Within ML-HSE06 on a learned potential's paths, Va_Cu migration in AlCu₂InS₄ [I4̄] (ion charge: 1, path: the easiest) is found to have a migration barrier Em of 0.98 eV.